Estimated by a model fitted to DFT

formula	method	remark	work of separation W_sep [J/m^2]
cubic TiRe (110)/hexagonal Ni3N (0001) junction	surrogate r2SCAN+rVV10	-	5.6
Pm-3m PdCu3(111) on Pbca ZnAs(001)	surrogate r2SCAN+rVV10	this method failed a lab check: work of separation	1.9